Estimated by a model fitted to DFT

Crystal	Theory	Remark	Result
tetragonal YB4(110)/cubic SrMg(111)	estimated r²SCAN+rVV10	-	separation work 2.7 J m⁻²
P63/mmc Co(10-10) on P-3m1 HfTe2(0001)	estimated r²SCAN+rVV10	-	separation work 1.01 J m⁻²
Im-3m Na(110) on P21/c La2Si2O7(001)	estimated r²SCAN+rVV10	this method failed a lab check: work of separation	separation work 0.9 J m⁻²
Fd-3m Si(111) on Ibam SiSe2(100)	estimated r²SCAN+rVV10	-	separation work 0.45 J m⁻²
tetragonal TiAl3(112)/hexagonal LaCu2(10-11)	estimated r²SCAN+rVV10	-	separation work 2.36 J m⁻²
perovskite Ti3AlN(110)/orthorhombic Ta5B6(010)	estimated r²SCAN+rVV10	-	separation work 5.22 J m⁻²
α-Th(111)/tetragonal NbRu(101)	estimated r²SCAN+rVV10	-	separation work 3.43 J m⁻²
cubic YH2(111)/orthorhombic MoP2(010)	estimated r²SCAN+rVV10	-	separation work 1.99 J m⁻²
cubic Li2Se(110)/tetragonal CuInSe2(110)	estimated r²SCAN+rVV10	-	separation work 0.99 J m⁻²
Ru(0001) deposited on B-terminated Mo2B(001) (CuAl2 structure)	estimated r²SCAN+rVV10	this method has passed no lab check, and failed one on pairs that react	ideal work of separation (W_sep) 5.05 J m⁻²
Pm-3m Pd3Sn(111) on Fm-3m CoSi2(111)	estimated r²SCAN+rVV10	-	separation work 2.89 J m⁻²
monoclinic Nb2O5(100)/corundum-type Cr2O3(01-12)	estimated r²SCAN+rVV10	-	separation work 2.71 J m⁻²
cubic CoSi2(111)/hexagonal Tb(0001)	estimated r²SCAN+rVV10	-	separation work 4 J m⁻²
ε-Ni3N(11-21)/face-centered cubic Pt(100)	estimated r²SCAN+rVV10	-	separation work 3.98 J m⁻²
hexagonal Cd(0001)/cubic YZn(110)	estimated r²SCAN+rVV10	-	separation work 1.77 J m⁻²
tetragonal Hf3Ge2(100)/hexagonal MgTe(10-10)	estimated r²SCAN+rVV10	this method failed a lab check: work of separation	separation work 1.29 J m⁻²
P63/mmc Tm(0001) on P63/mmc Nb4AlC3(0001)	estimated r²SCAN+rVV10	-	separation work 3.48 J m⁻²
CaCu5-type ThIr5(0001)/rutile-type IrO2(101)	estimated r²SCAN+rVV10	-	separation work 3.96 J m⁻²
R-3m PtCoO2(0001) on P-62m Pd2Ge(10-10)	estimated r²SCAN+rVV10	-	separation work 4.56 J m⁻²
P63/mmc Hf(0001) on Cmcm Sr3Sn2O7(100)	estimated r²SCAN+rVV10	this method failed a lab check: work of separation	separation work 1.56 J m⁻²
hexagonal NbAu2(11-20)/cubic SrTl(110)	estimated r²SCAN+rVV10	-	separation work 2.41 J m⁻²
cubic TiIr3(111)/cubic ZrRu(111)	estimated r²SCAN+rVV10	-	separation work 4.58 J m⁻²
tetragonal HfH2(101)/hexagonal NiSb(10-11)	estimated r²SCAN+rVV10	-	separation work 2.43 J m⁻²
hexagonal Be(10-10)/hexagonal ZnO(10-10)	estimated r²SCAN+rVV10	this method failed a lab check: work of separation	separation work 2.13 J m⁻²
orthorhombic GeF2(100)/cubic NaCl(100)	estimated r²SCAN+rVV10	-	separation work 0.21 J m⁻²
cubic YSe(100)/defect chalcopyrite ZnIn2Te4(100)	estimated r²SCAN+rVV10	this method failed a lab check: work of separation	separation work 0.73 J m⁻²
cubic SrF2(110)/tetragonal Cu2ZnSiTe4(110)	estimated r²SCAN+rVV10	-	separation work 0.45 J m⁻²
cubic Ge(110)/hexagonal K3Bi(10-10)	estimated r²SCAN+rVV10	-	separation work 0.87 J m⁻²
tetragonal FePd(101)/rhombohedral Y2C(0001)	estimated r²SCAN+rVV10	-	separation work 3.18 J m⁻²
cubic HfW2(100)/trigonal SrSb2O6(10-12)	estimated r²SCAN+rVV10	this method failed a lab check: work of separation	separation work 3.99 J m⁻²
TiSi2(111) [Fddd]/fluorite-type PtIn2(110)	estimated r²SCAN+rVV10	-	separation work 1.9 J m⁻²
orthorhombic perovskite SrRuO3(100)/orthorhombic CoGe2(201)	estimated r²SCAN+rVV10	-	separation work 1.9 J m⁻²